Estimated by a model fitted to DFT

Compound  Method  Remark  Work of separation W_sep [J/m^2]
V (110) on rock salt-structured VN (110)  ML-r2SCAN+rVV10  this method has passed no lab check, and failed one on pairs that react  5.3
NbIr (100)/Ta2N (10-10) interface  ML-r2SCAN+rVV10  -  4.9
P63/mmc Ti2AlN(0001) on R-3c LaCuO3(11-20)  ML-r2SCAN+rVV10  -  7.3
RuB2 (100)/In (110) interface  ML-r2SCAN+rVV10  -  2
C2/m Al2O3(100) on I-42d CdGeAs2(100)  ML-r2SCAN+rVV10  -  0.3
PdCu3 (100)/HoS (100) interface  ML-r2SCAN+rVV10  -  2
Hf5Te4 (100)/CdCN2 (11-20) interface  ML-r2SCAN+rVV10  this method failed a lab check: work of separation  0.7
Pt2Ge (11-21)/PtCoO2 (0001) interface  ML-r2SCAN+rVV10  -  4.4